Estimated by a model fitted to DFT

Crystal  Functional  Remark  Work of separation [J/m2]
IrF3(0001) with a K3P(0001) overlayer  ML-predicted r2SCAN+rVV10  -  2.1
TiO2(112) (I41/amd) with a CaGeN2(001) overlayer  ML-predicted r2SCAN+rVV10  -  2.5
P63/mmc Co(10-11) on P4/mmm PdHg(101)  ML-predicted r2SCAN+rVV10  -  2.7
NiAl(110) with an AuSn(10-11) overlayer  ML-predicted r2SCAN+rVV10  -  2.1
P63/mmc Mo2GaC(0001) on R-3m Ba3Nb2O8(0001)  ML-predicted r2SCAN+rVV10  this method failed a lab check: work of separation  0.5
Fm-3m Rb2S(111) on P63/mmc GaS(0001)  ML-predicted r2SCAN+rVV10  -  0.2
I-43d Cu15Si4(110) on F-43m BAs(110)  ML-predicted r2SCAN+rVV10  this method failed a lab check: work of separation  2.1
P4/nmm CuMnAs(001) on I4/mcm Ta2B(001)  ML-predicted r2SCAN+rVV10  -  4.4
B(01-12) with a TaO2(100) overlayer  ML-predicted r2SCAN+rVV10  this method failed a lab check: work of separation  2.9
SmRh(100) with a V3Si(100) overlayer  ML-predicted r2SCAN+rVV10  -  4.4
Ti5Te4(110) with a LaSb(100) overlayer  ML-predicted r2SCAN+rVV10  -  0.6
Ba2MgWO6(110) with a WSi2(001) overlayer  ML-predicted r2SCAN+rVV10  this method failed a lab check: work of separation  1.6